Predictions of a model fitted to DFT (not first-principles results).

## fcc Ag(111)/cubic FeCo(110)
ML-r²SCAN+rVV10 results
contact potential difference Φ(film) − Φ(substrate): -0.49 eV

## CaHf₃Zr₂N₆ (C2/m)
ML-r²SCAN results
lowest unscreened intraband plasma energy over electric-field directions: 3.86 eV

## NiNb₂AsO₆ (R3)
ML-r²SCAN+U results
negative ratio of transverse to axial strain: 0.321

## SrMn₆SnMo₂O₁₈ (I4̄)
ML-r²SCAN+U and HSE06 results
maximum energy harvesting figure of merit: 2.59 GPa

## Ca₂Ag₄ZnGa₃ (P4̄m2)
ML-r²SCAN results
imaginary part of the interband dielectric function at 1.5 eV: 17.0

## ZrNi₃P₂ (P6₄22)
ML-r²SCAN results
lattice vibrational free energy at 298 K: 6 meV/atom

## orthorhombic ZnSiN₂(010)/trigonal Ho₂O₂Se(011̄1)
ML-r²SCAN+rVV10 results
interface dipole: 0.92 eV

## PrN (Pnma)
ML-r²SCAN results
root-mean-square Fermi velocity: 2.61 ×10⁵ m/s